Estimates, from a fitted model

ML-estimated dielectric constant:
SmScS3 21.4
K3TmMo3O12 7.7
Zn0.9Hg0.1C4N6 3.84
LaGa3(BO3)4 12.4
TaAgRuO5 27.6
CsInO2 11.0
Eu2Mg4Si2Ge 20.9
NbIr2Br11 5.6
copper(II) iodide 7.9
Dy2Ca2TiSi4H2O16 11.4
Ca0.75Cd0.25Cl2 7.1
YbTaTiSe6 35.3
Ba3Mn2O7 16.7
HoISe 9.9
EuNbO3Se 19.0
BaCuAs2O7 9.2
NdMoClO4 (C2/m) 11.0
Ce2NiCoO6 20.7
TbMoBrO4 10.4
SeS2 7.0
TaAlGeO6 17.4
Sr2MnNiO5 14.6
Lu2MoO6 16.2
FeBiCl6 (P-1) 8.6